Estimated by a model fitted to DFT

hexagonal La(0001) on VNi₃(112) by ML-estimated r2SCAN+rVV10 → interfacial work of separation 3.39 J/m2
Im-3m Mo(111) on Pm-3m YPd3(111) by ML-estimated r2SCAN+rVV10 → interfacial work of separation 3.29 J/m2
Al-terminated Ti₂AlC(0001) (211 MAX type)/Sc(0001) interface by ML-estimated r2SCAN+rVV10 (remark: this method has passed no lab check, and failed one on pairs that react) → interfacial work of separation 2.97 J/m2
WO₃(010) (monoclinic tungsten trioxide type)/Fe(110) interface by ML-estimated r2SCAN+rVV10 (remark: this method failed a lab check: a work of adhesion's change between two substrates) → interfacial work of separation 1.48 J/m2
BaMoO₄(101) on ferroelectric orthorhombic HfO₂(110) by ML-estimated r2SCAN+rVV10 → interfacial work of separation 1.32 J/m2
Ag₃Sn(100) on YRh₂(111) by ML-estimated r2SCAN+rVV10 → interfacial work of separation 2.62 J/m2
I41md NbAs(001) on Pm-3m KMgF3(100) by ML-estimated r2SCAN+rVV10 (remark: this method failed a lab check: work of separation) → interfacial work of separation 0.68 J/m2
P4/mbm YB4(100) on R-3m BaSiF6(10-10) by ML-estimated r2SCAN+rVV10 (remark: this method failed a lab check: work of separation) → interfacial work of separation 0.63 J/m2
Ca₄As₂O(101) on Nd₂O₂Se(0001) by ML-estimated r2SCAN+rVV10 → interfacial work of separation 0.86 J/m2
RbTbS₂(101̄4) on ScNiSb(110) by ML-estimated r2SCAN+rVV10 → interfacial work of separation 0.88 J/m2
NbRh₃(110) on TiAl₃(001) by ML-estimated r2SCAN+rVV10 → interfacial work of separation 4.75 J/m2
Y₂C(0001) on ZrRu(110) by ML-estimated r2SCAN+rVV10 → interfacial work of separation 2.79 J/m2
Ta₂Se(001) on Ir₄Si₅(001) by ML-estimated r2SCAN+rVV10 → interfacial work of separation 0.81 J/m2
TiAl₃(001) on Mg(101̄1) by ML-estimated r2SCAN+rVV10 → interfacial work of separation 2.09 J/m2
NbAu₂(112̄0) on tetragonal PbTiO₃(100) by ML-estimated r2SCAN+rVV10 (remark: this method failed a lab check: work of separation) → interfacial work of separation 1.64 J/m2
Mo₃Si(100) on V₃Sb(100) by ML-estimated r2SCAN+rVV10 → interfacial work of separation 5.07 J/m2
LaB₆(111) (calcium hexaboride type)/CuAu(101) interface by ML-estimated r2SCAN+rVV10 (remark: this method has passed no lab check, and failed one on pairs that react) → interfacial work of separation 1.65 J/m2
ZrN(100) on BaSi₂O₅(100) by ML-estimated r2SCAN+rVV10 (remark: this method failed a lab check: work of separation) → interfacial work of separation 0.52 J/m2
LiF(100) on Gd₃BiO₃(100) by ML-estimated r2SCAN+rVV10 → interfacial work of separation 0.64 J/m2
CoAl(100) on CaHBr(001) by ML-estimated r2SCAN+rVV10 (remark: this method failed a lab check: work of separation) → interfacial work of separation 0.89 J/m2
YPt₃(111) on Y₂C(0001) by ML-estimated r2SCAN+rVV10 → interfacial work of separation 3.53 J/m2
IrSi(011) (MnP type)/Ag(001) interface by ML-estimated r2SCAN+rVV10 (remark: this method has passed no lab check, and failed one on pairs that react) → interfacial work of separation 2.28 J/m2
RuSe₂(100) on cubic CdS(100) by ML-estimated r2SCAN+rVV10 → interfacial work of separation 0.97 J/m2
Pnma Ni2Ge(001) on Fm-3m Pt(110) by ML-estimated r2SCAN+rVV10 → interfacial work of separation 4.72 J/m2